Surrogate-model predictions

| Compound | Functional | Remark | Ideal work of separation (W_sep) [J/m^2] |
|---|---|---|---|
| tetragonal MgSiAs₂(101) covered by orthorhombic BaZnOS(010) | surrogate r²SCAN+rVV10 | - | 0.67 |
| hexagonal MoTe₂(0001) covered by cubic BaZrO₃(100) | surrogate r²SCAN+rVV10 | - | 0.49 |
| cubic Pd₃Sn(111) covered by bcc Li(100) | surrogate r²SCAN+rVV10 | - | 2.08 |
| monoclinic Ba₂ZnO₃(001) covered by tetragonal Ba₄As₂O(001) | surrogate r²SCAN+rVV10 | - | 1 |
| I-42d CuBSe2(101) on P21/m ZrSe3(001) | surrogate r²SCAN+rVV10 | - | 0.4 |
| L21 Co₂MnSn(100) covered by A15 Nb₃Au(100) | surrogate r²SCAN+rVV10 | - | 4.46 |
| P42/mnm RuO2(100) on I41/amd Mo2N(101) | surrogate r²SCAN+rVV10 | - | 5.1 |
| orthorhombic GdAlO₃(100) covered by B2 VTc(110) | surrogate r²SCAN+rVV10 | this method failed a lab check: work of separation | 2.28 |
| Fm-3m NiSi2(110) on Pm-3m ScRh3(100) | surrogate r²SCAN+rVV10 | - | 4.52 |
| I4/mmm In(001) on C2/m TiO(20-1) | surrogate r²SCAN+rVV10 | - | 1.52 |
| fluorite-type NiSi₂(111) covered by trigonal Ti₂O(0001) | surrogate r²SCAN+rVV10 | - | 3.99 |
| L12 VRh₃(110) covered by AlB2-type YSi₂(10-10) | surrogate r²SCAN+rVV10 | - | 4.67 |
| hexagonal Mn₅Ge₃(10-10) covered by α-Ga(111) | surrogate r²SCAN+rVV10 | - | 1.99 |
| Pm-3m MgPd(110) on Pm-3m HfRu(100) | surrogate r²SCAN+rVV10 | - | 3.26 |
| tetragonal Ni₂B(101) covered by hexagonal HfB₂(11-20) | surrogate r²SCAN+rVV10 | - | 4.53 |
| cubic Ca(100) covered by tetragonal Zr₂Ni(211) | surrogate r²SCAN+rVV10 | - | 1.86 |
| I-42d CuInS2(110) on R-3 CaSnO3(10-14) | surrogate r²SCAN+rVV10 | - | 1.09 |
| perovskite CaSnO₃(001) covered by cubic TaN(100) | surrogate r²SCAN+rVV10 | this method failed a lab check: work of separation | 3.07 |
| Fm-3m CrN(100) on Pm-3m CsPbBr3(100) | surrogate r²SCAN+rVV10 | - | 0.69 |
| P6/mmm FeSn(0001) on Fm-3m PbTe(111) | surrogate r²SCAN+rVV10 | this method failed a lab check: work of separation | 0.7 |
| bcc K(110) covered by hexagonal Ru(10-11) | surrogate r²SCAN+rVV10 | - | 1.28 |
| tetragonal BaO₂(110) covered by tetragonal K₂UO₄(001) | surrogate r²SCAN+rVV10 | - | 0.6 |
| cubic K₂O(110) covered by fcc Cu(111) | surrogate r²SCAN+rVV10 | this method failed a lab check: work of separation | 0.97 |
| tetragonal K₂PtCl₄(001) covered by orthorhombic Ta₅B₆(010) | surrogate r²SCAN+rVV10 | this method failed a lab check: work of separation | 0.34 |
| monoclinic ZrS₃(001) covered by scheelite CaWO₄(001) | surrogate r²SCAN+rVV10 | - | 0.25 |
| cubic CdSe(110) covered by hexagonal Zr(10-11) | surrogate r²SCAN+rVV10 | this method failed a lab check: work of separation | 2.26 |
| tetragonal SrAu₂O₄(110) covered by face-centered cubic Ag(111) | surrogate r²SCAN+rVV10 | this method failed a lab check: work of separation | 1.64 |
| Fm-3m CoSi2(110) on Pna21 CdP2(110) | surrogate r²SCAN+rVV10 | this method failed a lab check: work of separation | 1.55 |
| rhombohedral ZrCl₂(0001) covered by cubic BAs(111)B | surrogate r²SCAN+rVV10 | - | 0.34 |
| trigonal ZrSe₂(0001) covered by cubic Si(111) | surrogate r²SCAN+rVV10 | - | 1.29 |
| wurtzite-derived Mg₂PN₃(100) covered by tetragonal CuMnAs(100) | surrogate r²SCAN+rVV10 | this method failed a lab check: work of separation | 1.16 |
| Fm-3m TaN(100) on I-42d ZnSnP2(110) | surrogate r²SCAN+rVV10 | this method failed a lab check: work of separation | 1.53 |